According to ML-r²SCAN with HSE06 band edges, a chromium atom occupying a gallium lattice site in ordered Ga₀.₅Al₀.₅As (space group No. 160) (remark: further charges may be stable) has a charge-state transition level (0/-1) referenced to the VBM of 1.00 eV. According to ML-r2SCAN, Sr₃Al₂TiO₈ (space group No. 1) has an effective mass of holes of 4.9 mₑ. According to an ML model of a learned potential, silicon aluminum titanium oxynitride glass (Al/(Si+Al+Ti) = 0.45, Ti/(Si+Al+Ti) = 0.05, N/(N+O) = 0.21) has a ρ of 2.71 g/cm^3. At the ML-HSE06 level, Al2AgTe2SeI (space group C2/c) shows a predicted bandgap of 2.61 eV. According to ML-r2SCAN, amorphous Si65Ti35 oxide (remark: a learned potential made the glass) has an E_form of -2.94 eV per atom. According to ML-r2SCAN, CsZr2As3 (space group R-3m) has a bulk modulus B0 of 55 GPa. According to ML-r²SCAN+U, Zr₇Ti₁₄Pt₃O₄₈ (space group No. 15) has an effective mass of holes of 5.2 mₑ. According to ML-RPBE, the (120) surface of TiCu8BiO6 (space group P2/c) has a *OH adsorption energy ΔE from RPBE of -0.09 eV. At the ML-r2SCAN level, Zr₂Nb₃In (space group No. 123) shows a bulk modulus B0 of 126 GPa. At the ML-r²SCAN+rVV10 level, a dilute Ti solute in Sb (space group R-3m) shows a solution energy referenced to the solute's elemental chemical potential of 0.70 eV. At the ML-r²SCAN with HSE06 band edges level, TaMoN on ZnO(000-1) (remark: this method failed a lab check) shows an Ec − EF at the interface of 0.15 eV. According to ML-r2SCAN, Sr2Pt3Zn4Al (space group P-4m2) has a bulk modulus B0 of 89 GPa. At the ML-r2SCAN level, Mo3W on amorphous ZrO2 (remark: a learned potential made the glass; this method failed a lab check) shows an effective work function of the metal on the dielectric of 4.00 eV. At the ML-r2SCAN level, BaNiSn (space group No. 12) shows a plasma frequency of 2.60 eV. According to ML-HSE06 + SOC, the AlGaN (25% Al)/In₀.₁₂₅Al₀.₈₁₂₅Ga₀.₀₆₂₅N interface, pseudomorphic on GaN(0001) (remark: this method failed a lab check) has a valence band offset Ev(Al₀.₂₅Ga₀.₇₅N) − Ev(In₀.₁₂₅Al₀.₈₁₂₅Ga₀.₀₆₂₅N) of 0.22 eV. At the ML-r2SCAN level, SrNbVO₆ (space group No. 18) shows a high-frequency dielectric constant of 4.33.